Predictions of a model fitted to DFT (not simulated directly)

Zr₂MnN₃ (space group Immm, no. 71)
functional: ML-r2SCAN
reflectance (550 nm): 38.2 %

Mn₇Co₂₈Si₂₂Au₄ (space group P4/mnc, no. 128)
functional: ML-r2SCAN
reflectance (550 nm): 47.9 %

La₆CSe₅ (space group C2/m, no. 12)
functional: ML-r2SCAN
reflectance (550 nm): 15.2 %

Sr₉Ca₂Al₁₂Zn₅Si₆Ir₃ (space group P4̄2m, no. 111)
functional: ML-r2SCAN
reflectance (550 nm): 50.6 %

La2Zn7GaAg2Ir2 (space group Fmmm)
functional: ML-r2SCAN
reflectance (550 nm): 57.4 %

Rh₅Sc₂Ge (space group Pbam, no. 55)
functional: ML-r2SCAN
reflectance (550 nm): 54.1 %

Zn₁₀Ir₂La (space group Fmmm, no. 69)
functional: ML-r2SCAN
reflectance (550 nm): 59.5 %

O₃Cu₂Zn₃ (space group Pmmm, no. 47)
functional: ML-r2SCAN
reflectance (550 nm): 23.7 %

Mg16Ga4AgSe5 (space group Pmmm)
functional: ML-r2SCAN
reflectance (550 nm): 51.6 %

Ti₂V₃Se₆ (space group Cmmm, no. 65)
functional: ML-r2SCAN
reflectance (550 nm): 32.1 %

Y2Sc4Zn3GePt4 (space group R-3m)
functional: ML-r2SCAN
reflectance (550 nm): 47.2 %

Pt₃Pd₃V₈Nb₄Zr₄ (space group C2/m, no. 12)
functional: ML-r2SCAN
reflectance (550 nm): 60.0 %

Al₄Au₃La (space group Amm2, no. 38)
functional: ML-r2SCAN
reflectance (550 nm): 56.7 %

PdHf₃Mg (space group Cmcm, no. 63)
functional: ML-r2SCAN
reflectance (550 nm): 57.8 %

Pd₅ScLaSi₂ (space group Pnma, no. 62)
functional: ML-r2SCAN
reflectance (550 nm): 53.4 %

Zn4Ga3SnIr4Rh4 (space group Amm2)
functional: ML-r2SCAN
reflectance (550 nm): 52.2 %

Na3O (space group P-31m)
functional: ML-r2SCAN
reflectance (550 nm): 40.3 %

NiCoZn₂Ge₂ (space group P4/mmm, no. 123)
functional: ML-r2SCAN
reflectance (550 nm): 47.5 %

CuTiZr (space group I4mm, no. 107)
functional: ML-r2SCAN
reflectance (550 nm): 61.0 %

Au₅Ag₅Zn₂La (space group P4mm, no. 99)
functional: ML-r2SCAN
reflectance (550 nm): 73.6 %

Pt₉TaLa₂ (space group P4/mmm, no. 123)
functional: ML-r2SCAN
reflectance (550 nm): 56.6 %

ZrYAs (space group Pbam, no. 55)
functional: ML-r2SCAN
reflectance (550 nm): 42.3 %

Yb2ZrPt4Sn3 (space group P-4m2)
functional: ML-r2SCAN
reflectance (550 nm): 46.2 %

Y3PdIn3Sn2 (space group P-62m)
functional: ML-r2SCAN
reflectance (550 nm): 51.4 %

SnTi₄N₃ (space group P6₃/mmc, no. 194)
functional: ML-r2SCAN
reflectance (550 nm): 62.0 %

URh₂Al (space group Fm3̄m, no. 225)
functional: ML-r2SCAN
reflectance (550 nm): 47.3 %

HfNiSb2 (space group P-3m1)
functional: ML-r2SCAN
reflectance (550 nm): 47.1 %

Sc₂Sr₂Si₃B₆ (space group Immm, no. 71)
functional: ML-r2SCAN
reflectance (550 nm): 41.9 %

Ti2Mo9Cu (space group P4/mmm)
functional: ML-r2SCAN
reflectance (550 nm): 61.6 %

InRh₅Ni₄ (space group P4/mmm, no. 123)
functional: ML-r2SCAN
reflectance (550 nm): 67.4 %

Ga₃Pt₄ZnBa₂ (space group P4̄m2, no. 115)
functional: ML-r2SCAN
reflectance (550 nm): 55.3 %

Sr₃V₂ (space group I4/mmm, no. 139)
functional: ML-r2SCAN
reflectance (550 nm): 51.5 %